## orthorhombic ordered Fr2Mg0.125Hg0.875F4 (Pmmm), (100) surface
ML-DFT-r2SCAN results
surface energy: 0.23 J/m²

## a-HfO2 with a Cr3Hf metal gate
ML-DFT-r2SCAN results
remark: a learned potential made the glass; this method failed a lab check
effective work function: 3.69 eV

## tetragonal Mg-Cu-Ga compound MgCu2Ga3 (P4mm)
ML-DFT-r2SCAN results
incompressibility: 83 GPa

## tetragonal potassium praseodymium technetium hydride (K3Pr3TcH17) (P4/ncc)
ML-r²SCAN+rVV10 results
incompressibility: 37.6 GPa

## cubic SrBr2O6 (Pa-3)
ML-DFT-r2SCAN results
clamped-ion permittivity ε_∞ computed with the r2SCAN functional: 2.86

## cubic Cr (Pm-3n), Ba at infinite dilution
ML-DFT-r2SCAN results
solution energy relative to the elemental solute: 6.95 eV

## tetragonal Cd3Si2As2Te4 (I-4), (100) surface
ML-r²SCAN+rVV10 results
E_vac − E_VBM: 5.24 eV

## F-43m SiC(110)/P21/m Zn3Mo2O9(001) stack
ML-r²SCAN+rVV10 with HSE06 band edges results
valence band offset of SiC with respect to Zn3Mo2O9: 1.73 eV

## monoclinic SnAs4O12 (C2), neutral vacant arsenic site, As-rich chemical potentials
ML-DFT-r2SCAN results
energy of formation: 8.16 eV

## trigonal Ni3C9O16 (P-3m1), neutral vacant oxygen site, O-rich chemical potentials
ML-DFT-r2SCAN results
energy of formation: 4.31 eV

## P-3m1 Ge2As2Te5(0001) on a R3m InSe(0001) substrate
ML-r²SCAN+rVV10 results
remark: this method failed a lab check
work per unit area to separate the interface into two free surfaces: 0.26 J/m²

## BaEuPBr (R3m)
ML-r²SCAN+rVV10 results
estimated energy band gap: 0.00 eV

## monoclinic strontium aluminum tantalum oxide (SrAlTaO5) (C2/c)
ML-r²SCAN+rVV10 results
G: 62 GPa

## Sm on a 4H-SiC(000-1) substrate
ML-r²SCAN with HSE06 band edges results
remark: this method failed a lab check; 4f levels left out
φ_Bn: 2.24 eV

## tetragonal calcium hafnium oxide (CaHf4O9) (I-4)
ML-DFT-r2SCAN results
CBM effective mass: 2.18 m0

## Tb2OTe2 (P21/c)
ML-DFT-r2SCAN results
CBM effective mass: 2.06 m0

## hexagonal molybdenum cobalt germanide (Mo2Co3Ge) (P63/mmc)
ML-DFT-PBEsol results
incompressibility: 274 GPa

## PbSnO3/Ba0.5Sr0.5Zr0.75Sn0.25O3 on a (001) SrTiO3 substrate
an ML model of a dielectric-dependent hybrid + SOC results
remark: this method failed a lab check
valence band offset of PbSnO3 with respect to Ba0.5Sr0.5Zr0.75Sn0.25O3: 1.01 eV

## I4/m Zr5Te4(100) on P42/mnm MgF2(110)
ML-r²SCAN+rVV10 with HSE06 band edges results
remark: this method failed a lab check
φ_Bn: 1.75 eV

## CaPbLa2Ga2O8 (P2/m), (001) surface
ML-DFT-r2SCAN results
E_vac − E_VBM: 5.00 eV

## Pt(111) on top of SrF2(111) (fluorite type)
ML-r²SCAN+rVV10 with HSE06 band edges results
φ_Bn: 4.73 eV

## trigonal strontium zinc arsenide (SrZn2As2) (P-3m1), zinc on the strontium site
ML-r²SCAN with HSE06 band edges results
remark: further charges may be stable
ε(0/-1) − E_v: 0.74 eV

## orthorhombic Na-Y-Pd compound NaY2Pd3 (Cmcm)
ML-DFT-r2SCAN results
G: 21.4 GPa

## rhombohedral rubidium potassium tin oxide (RbKSn2O3) (R-3m)
ML-r²SCAN+rVV10 results
CBM effective mass: 0.45 m0